Estimated by a model fitted to DFT

At the surrogate HSE06 level, a P–Sb defect pair (P_O–Sb_Ga) in β-Ga2O3 shows a binding energy of the complex for P_O⁺¹ + Sb_Ga⁺² -> (P_O-Sb_Ga)⁺³ (> 0 is attractive) of -0.42 eV.
At the ML-estimated HSE06 level, interstitial H next to interstitial N in InGaZnO4 in P2/m (an ordered alloy) shows a binding energy of the complex for H_i⁺¹ + N_i⁺¹ -> (H_i-N_i)⁺² (> 0 is attractive) of 0.11 eV.
According to ML-HSE06, an In–O defect pair (In_B–O_N) in h-BN in P63/mmc has a binding energy of the complex for In_B⁰ + O_N⁰ -> (In_B-O_N)⁰ (> 0 is attractive) of 3.07 eV.
According to ML-predicted HSE06, Ti on Si's site next to interstitial Li in 4H-SiC in P63mc has a binding energy of the complex for neutral pair from neutral constituents (> 0 is attractive) of 1.26 eV.
At the estimated HSE06 level, Ge on Zr's site next to interstitial Cr in monoclinic ZrO2 in P21/c shows a binding energy of the complex for neutral pair from neutral constituents (> 0 is attractive) of 1.3 eV.
At the ML-predicted HSE06 level, Ta at the Sn position next to an interstitial vanadium atom in rutile SnO2 shows a binding energy of the complex for neutral pair from neutral constituents (> 0 is attractive) of 0.29 eV.
At the ML-estimated HSE06 level, a S–Ni defect pair (S_O–Ni_i) in monoclinic HfO2 shows a binding energy of the complex for S_O⁰ + Ni_i⁺¹ -> (S_O-Ni_i)⁺¹ (> 0 is attractive) of 0.52 eV.
According to ML-HSE06, P on Si's site next to interstitial Ni in diamond cubic Si in Fd-3m has a binding energy of the complex for p-type limit, EF = Ev (> 0 is attractive) of -0.08 eV.
According to ML-HSE06, a Cl–C defect pair (Cl_O–C_i) in B4 ZnO has a binding energy of the complex for Cl_O⁺¹ + C_i⁺² -> (Cl_O-C_i)⁺³ (> 0 is attractive) of -1.44 eV.
According to ML-predicted HSE06, a C–N defect pair (C_As–N_As) in CuAu-I ordered InGaAs2 in P-4m2 (long-range-ordered alloy) has a binding energy of the complex for C_As⁻¹ + N_As⁰ -> (C_As-N_As)⁻¹ (> 0 is attractive) of -0.19 eV.
According to estimated HSE06, a P–H defect pair (P_Si–H_i) in quartz (SiO2) in P3221 has a binding energy of the complex for P_Si⁺¹ + H_i⁻¹ -> (P_Si-H_i)⁰ (> 0 is attractive) of 2.45 eV.
At the estimated HSE06 level, a La–Si defect pair (La_Al–Si_Al) in B3 AlAs shows a binding energy of the complex for neutral pair from neutral constituents (> 0 is attractive) of 0.14 eV.
At the ML-predicted HSE06 level, a vacancy of C next to interstitial Ni in C in Fd-3m shows a binding energy of the complex for EF = Ev + Eg/2 (> 0 is attractive) of 6.17 eV.
At the ML-predicted HSE06 level, a Ge–Be defect pair (Ge_Y–Be_i) in C-type Y2O3 shows a binding energy of the complex for neutral pair from neutral constituents (> 0 is attractive) of 2.83 eV.
At the ML-predicted HSE06 level, Li on Ge's site next to Ta on Ge's site in α-quartz GeO2 in P3121 shows a binding energy of the complex for Li_Ge⁻¹ + Ta_Ge⁺¹ -> (Li_Ge-Ta_Ge)⁰ (> 0 is attractive) of 1.73 eV.
According to ML-HSE06, a Zn–O defect pair (Zn_Al–O_i) in α-Al2O3 in R-3c has a binding energy of the complex for Zn_Al⁰ + O_i⁺¹ -> (Zn_Al-O_i)⁺¹ (> 0 is attractive) of 0.77 eV.
According to ML-HSE06, a Be–Ta defect pair (Be_Mo–Ta_Mo) in molybdenite (MoS2) in P63/mmc has a binding energy of the complex for neutral pair from neutral constituents (> 0 is attractive) of 0.46 eV.
At the ML-estimated HSE06 level, a Ge–Fe defect pair (Ge_Be–Fe_i) in bromellite (BeO) shows a binding energy of the complex for Ge_Be⁻² + Fe_i⁰ -> (Ge_Be-Fe_i)⁻² (> 0 is attractive) of 1.78 eV.
According to ML-HSE06, a Cl–Cl defect pair (Cl_i–Cl_i) in cuprite Cu2O has a binding energy of the complex for EF = Ev + Eg/2 (> 0 is attractive) of 1.19 eV.
According to ML-predicted HSE06, an Al–Na defect pair (Al_Si–Na_i) in hafnon (HfSiO4) has a binding energy of the complex for p-type limit, EF = Ev (> 0 is attractive) of 0.12 eV.
At the ML-estimated HSE06 level, a Li–W defect pair (Li_Ga–W_Ga) in α-GaN shows a binding energy of the complex for Li_Ga⁻² + W_Ga⁺³ -> (Li_Ga-W_Ga)⁺¹ (> 0 is attractive) of 2.99 eV.
According to ML-estimated HSE06, a Cd–Zn defect pair (Cd_Si–Zn_Si) in sinoite (Si2N2O) has a binding energy of the complex for neutral pair from neutral constituents (> 0 is attractive) of 0.96 eV.
According to ML-HSE06, Mo on Zn's site next to interstitial F in zinc-blende ZnS in F-43m has a binding energy of the complex for neutral pair from neutral constituents (> 0 is attractive) of 2.1 eV.
At the ML-HSE06 level, a Ca–Zn defect pair (Ca_In–Zn_In) in bixbyite In2O3 shows a binding energy of the complex for Ca_In⁻¹ + Zn_In⁰ -> (Ca_In-Zn_In)⁻¹ (> 0 is attractive) of 0.36 eV.
According to ML-estimated HSE06, a Be–Be defect pair (Be_Mg–Be_Mg) in B1 MgO has a binding energy of the complex for Be_Mg⁰ + Be_Mg⁺¹ -> (Be_Mg-Be_Mg)⁺¹ (> 0 is attractive) of 0.71 eV.
At the surrogate HSE06 level, a P–Ti defect pair (P_O–Ti_Zr) in HfZrO4 in Pc (long-range-ordered alloy) shows a binding energy of the complex for P_O⁺³ + Ti_Zr⁰ -> (P_O-Ti_Zr)⁺³ (> 0 is attractive) of 1.41 eV.
At the estimated HSE06 level, a K–Ti defect pair (K_W–Ti_W) in 2H-WS2 shows a binding energy of the complex for K_W⁻¹ + Ti_W⁻¹ -> (K_W-Ti_W)⁻² (> 0 is attractive) of 0.68 eV.
According to surrogate HSE06, Zn on In's site next to interstitial In in zinc-blende InP in F-43m has a binding energy of the complex for Zn_In⁻¹ + In_i⁺¹ -> (Zn_In-In_i)⁰ (> 0 is attractive) of 0.74 eV.
According to ML-HSE06, a Cl–Zn defect pair (Cl_F–Zn_Ca) in fluorite CaF2 has a binding energy of the complex for Cl_F⁰ + Zn_Ca⁰ -> (Cl_F-Zn_Ca)⁰ (> 0 is attractive) of 1.2 eV.
According to surrogate HSE06, a Be–Si defect pair (Be_Ge–Si_Ge) in diamond-cubic Ge has a binding energy of the complex for p-type limit, EF = Ev (> 0 is attractive) of -0.11 eV.
At the ML-estimated HSE06 level, an Y–Y defect pair (Y_Si–Y_Si) in β-Si3N4 shows a binding energy of the complex for Y_Si⁰ + Y_Si⁺¹ -> (Y_Si-Y_Si)⁺¹ (> 0 is attractive) of 0.65 eV.
At the ML-HSE06 level, Nb on Ce's site next to Sn on Ce's site in ceria (CeO2) in Fm-3m shows a binding energy of the complex for Nb_Ce⁻¹ + Sn_Ce⁻¹ -> (Nb_Ce-Sn_Ce)⁻² (> 0 is attractive) of 0.07 eV.